Surrogate-model predictions

{"compound": "cubic diamond (carbon)", "system": "chromium–silicon defect pair (Cr_i–Si_C)", "method": "surrogate HSE06", "remark": "shallow levels aren't counted", "(0/1-) level relative to the valence band maximum [eV]": 4.6}
{"compound": "CaF2", "space_group": "Fm-3m", "system": "B on Ca's site next to C on Ca's site", "method": "ML-HSE06", "remark": "shallow levels aren't counted", "(3-/4-) level relative to the valence band maximum [eV]": 8.67}
{"compound": "wurtzite zinc(II) oxide", "space_group": "P6_3mc, hexagonal", "system": "chlorine–vacancy defect pair (Cl_i–v_Zn)", "method": "ML-HSE06", "remark": "shallow levels aren't counted", "(1+/0) level relative to the valence band maximum [eV]": 0.37}
{"compound": "baddeleyite-type hafnia", "system": "vacancy–copper defect pair (v_Hf–Cu_Hf)", "method": "surrogate HSE06", "remark": "shallow levels aren't counted", "(5-/6-) level relative to the valence band maximum [eV]": 3.04}
{"compound": "4H-silicon carbide", "space_group": "P6_3mc, hexagonal", "system": "chromium–aluminum defect pair (Cr_Si–Al_Si)", "method": "estimated HSE06", "remark": "shallow levels aren't counted", "(1+/0) level relative to the valence band maximum [eV]": 0.29}
{"compound": "zinc-blende indium(III) phosphide", "space_group": "F-43m, cubic", "system": "copper–calcium defect pair (Cu_In–Ca_In)", "method": "ML-estimated HSE06", "remark": "shallow levels aren't counted", "(2-/3-) level relative to the valence band maximum [eV]": 0.93}
{"compound": "gallium antimonide-I", "system": "silicon–rhenium defect pair (Si_Ga–Re_Ga)", "method": "surrogate HSE06", "remark": "shallow levels aren't counted", "(1+/0) level relative to the valence band maximum [eV]": 0.52}
{"compound": "α-quartz silicon dioxide", "space_group": "P3_221, trigonal", "system": "nitrogen–iron defect pair (N_O–Fe_Si)", "method": "ML-HSE06", "remark": "shallow levels aren't counted", "(0/1-) level relative to the valence band maximum [eV]": 3.33}
{"compound": "wurtzite BeO", "space_group": "P63mc", "system": "La on Be's site next to interstitial Cr", "method": "ML-estimated HSE06", "remark": "shallow levels aren't counted", "(1+/0) level relative to the valence band maximum [eV]": 7.02}
{"compound": "bixbyite In2O3", "space_group": "Ia-3", "system": "Ta on In's site next to interstitial Cu", "method": "estimated HSE06", "remark": "shallow levels aren't counted", "(4+/3+) level relative to the valence band maximum [eV]": 0.69}
{"compound": "hexagonal boron nitride", "system": "lithium–nitrogen defect pair (Li_i–N_B)", "method": "ML-predicted HSE06", "remark": "shallow levels aren't counted", "(1-/2-) level relative to the valence band maximum [eV]": 5.51}
{"compound": "zinc-blende gallium(III) arsenide", "space_group": "F-43m, cubic", "system": "vacancy–molybdenum defect pair (v_As–Mo_Ga)", "method": "surrogate HSE06", "remark": "shallow levels aren't counted", "(1+/0) level relative to the valence band maximum [eV]": 0.52}
{"compound": "zinc-blende ZnTe", "system": "vacancy–gallium defect pair (v_Zn–Ga_Te)", "method": "surrogate HSE06", "remark": "shallow levels aren't counted", "(1-/2-) level relative to the valence band maximum [eV]": 1.08}
{"compound": "diamond cubic silicon", "space_group": "Fd-3m, cubic", "system": "sodium–arsenic defect pair (Na_i–As_Si)", "method": "ML-predicted HSE06", "remark": "shallow levels aren't counted", "(2+/0) level relative to the valence band maximum [eV]": 0.87}
{"compound": "monoclinic ZrO2", "space_group": "P21/c", "system": "Al on Zr's site next to a vacancy of Zr", "method": "ML-estimated HSE06", "remark": "shallow levels aren't counted", "(1-/3-) level relative to the valence band maximum [eV]": 2.06}
{"compound": "alpha-aluminum oxide", "space_group": "R-3c, rhombohedral", "system": "oxygen–fluorine defect pair (O_i–F_O)", "method": "estimated HSE06", "remark": "shallow levels aren't counted", "(1-/3-) level relative to the valence band maximum [eV]": 8.06}
{"compound": "ordered Hf0.5Zr0.5O2", "space_group": "Pc, monoclinic", "system": "sodium–silver defect pair (Na_Zr–Ag_Hf), long-range-ordered alloy", "method": "estimated HSE06", "remark": "shallow levels aren't counted", "(0/1-) level relative to the valence band maximum [eV]": 0.89}
{"compound": "zircon-type ZrSiO4", "system": "tantalum–aluminum defect pair (Ta_Zr–Al_Si)", "method": "ML-predicted HSE06", "remark": "shallow levels aren't counted", "(1+/0) level relative to the valence band maximum [eV]": 0.3}
{"compound": "zinc-blende AlAs", "space_group": "F-43m", "system": "Si on Al's site next to interstitial Cr", "method": "ML-estimated HSE06", "remark": "shallow levels aren't counted", "(2+/1+) level relative to the valence band maximum [eV]": 0.88}
{"compound": "bixbyite yttria", "system": "lithium–copper defect pair (Li_i–Cu_i)", "method": "ML-predicted HSE06", "remark": "shallow levels aren't counted", "(3+/2+) level relative to the valence band maximum [eV]": 1.78}
{"compound": "2H-molybdenum disulphide", "system": "lithium–copper defect pair (Li_i–Cu_Mo)", "method": "ML-predicted HSE06", "remark": "shallow levels aren't counted", "(1-/2-) level relative to the valence band maximum [eV]": 0.76}
{"compound": "beta-silicon nitride", "system": "sodium–aluminum defect pair (Na_i–Al_Si)", "method": "ML-estimated HSE06", "remark": "shallow levels aren't counted", "(0/2-) level relative to the valence band maximum [eV]": 5.33}
{"compound": "rutile titania", "space_group": "P4_2/mnm, tetragonal", "system": "chlorine–strontium defect pair (Cl_i–Sr_Ti)", "method": "estimated HSE06", "remark": "shallow levels aren't counted", "(1+/1-) level relative to the valence band maximum [eV]": 0.73}
{"compound": "cassiterite (stannic oxide)", "system": "selenium–lithium defect pair (Se_O–Li_Sn)", "method": "estimated HSE06", "remark": "shallow levels aren't counted", "(2-/3-) level relative to the valence band maximum [eV]": 2.71}
{"compound": "periclase (magnesia)", "system": "lithium–indium defect pair (Li_Mg–In_Mg)", "method": "ML-estimated HSE06", "remark": "shallow levels aren't counted", "(1+/0) level relative to the valence band maximum [eV]": 0.01}
{"compound": "IGZO (InGaZnO4)", "space_group": "P2/m, monoclinic", "system": "oxygen–zinc defect pair (O_i–Zn_In), long-range-ordered alloy", "method": "ML-estimated HSE06", "remark": "shallow levels aren't counted", "(1+/0) level relative to the valence band maximum [eV]": 0.4}
{"compound": "zinc-blende Si0.5Ge0.5", "system": "fluorine–niobium defect pair (F_i–Nb_Si), long-range-ordered alloy", "method": "surrogate HSE06", "remark": "shallow levels aren't counted", "(2+/0) level relative to the valence band maximum [eV]": 0.11}
{"compound": "HfSiO4", "space_group": "I41/amd", "system": "In on Si's site next to P on O's site", "method": "ML-HSE06", "remark": "shallow levels aren't counted", "(4+/2+) level relative to the valence band maximum [eV]": 2.17}
{"compound": "diamond-cubic germanium", "space_group": "Fd-3m, cubic", "system": "nickel–platinum defect pair (Ni_i–Pt_Ge)", "method": "ML-estimated HSE06", "remark": "shallow levels aren't counted", "(0/1-) level relative to the valence band maximum [eV]": 0.41}
{"compound": "rutile GeO2", "space_group": "P42/mnm", "system": "interstitial Co next to interstitial Na", "method": "ML-HSE06", "remark": "shallow levels aren't counted", "(3+/2+) level relative to the valence band maximum [eV]": 1.93}
{"compound": "beta-gallium(III) oxide", "space_group": "C2/m, monoclinic", "system": "potassium–iron defect pair (K_Ga–Fe_Ga)", "method": "ML-predicted HSE06", "remark": "shallow levels aren't counted", "(1-/2-) level relative to the valence band maximum [eV]": 1.88}
{"compound": "Si2N2O", "space_group": "Cmc21", "system": "S on N's site next to a vacancy of N", "method": "ML-estimated HSE06", "remark": "shallow levels aren't counted", "(0/1-) level relative to the valence band maximum [eV]": 5.31}